Machine-learning estimates, not calculations

At the estimated r2SCAN level, Al atom at an interstitial site with charge +1 in Cu2O (cuprite) shows a migration energy of 0.82 eV. At the estimated HSE06 level, mobile interstitial Ge [+2] in anatase TiO2 shows a migration energy of 1.17 eV. According to estimated r2SCAN, Mg migration by the interstitial mechanism in ZnTe (F-43m) (zinc-blende, charge 0) has a long-range migration barrier of 0.97 eV. At the estimated r2SCAN level, Cr(Si) diffusing via V(Si) in the 0 charge state in SiC (F-43m) (3C) shows a migration barrier of 4.91 eV. According to surrogate r2SCAN, C in interstitial configuration [+2] in AlAs (F-43m) (zinc-blende) has a migration barrier of 0.92 eV. According to ML-predicted r2SCAN, Hf_Ga–V_Ga pair carrying total charge -4 in GaSb (F-43m) (zinc-blende) has a migration barrier of 2.03 eV. According to ML-r2SCAN, N migration by the vacancy mechanism in Ta (Im-3m) (bcc, on Ta's site, paired with a vacancy of Ta) has a long-range migration barrier of 1.29 eV. At the surrogate r2SCAN level, Lu_Zn bound to a nearest-neighbour Zn vacancy, q = -1 in ZnO (wurtzite) shows a kinetic barrier to long-range diffusion of 1.43 eV. According to ML-predicted HSE06, interstitial Ge diffusion in YF3 (Pnma) (orthorhombic, charge +4) has a migration barrier of 2.09 eV. At the ML-estimated r2SCAN level, W_int carrying total charge +1 in CdTe (zinc-blende) shows a migration barrier of 0.87 eV. According to ML-predicted r2SCAN, interstitial C atoms in charge state -2 in ZrSiO4 (zircon-type) has a migration barrier of 1.33 eV. According to ML-predicted HSE06, the +2 state of Ca in interstitial configuration in rhombohedral YOF has an activation energy for migration of 1.9 eV. At the ML-estimated r2SCAN level, Cr_int with charge 0 in ZrO2 (tetragonal) shows an energy barrier for diffusion (excluding formation) of 2.13 eV. According to estimated r2SCAN, Mg_Si–V_Si pair in CoSi2 (fluorite-type) has a migration barrier of 2.06 eV. According to ML-predicted r2SCAN, interstitially diffusing Sc, q = +1 in monoclinic HfO2 has an energy barrier for diffusion (excluding formation) of 2.43 eV. At the ML-predicted r2SCAN level, Si on interstitial sites carrying total charge +2 in Hf0.5Zr0.5O2 in hafnia's polar orthorhombic form, with Hf and Zr in alternate (001) planes shows an activation energy for migration of 1.64 eV.